Surrogate-model predictions

Task: estimate the ML-r2SCAN+rVV10 result for LaS(100) on BaO2(001) (remark: this method failed a lab check: work of separation).
Answer: separation work 1.1 J/m2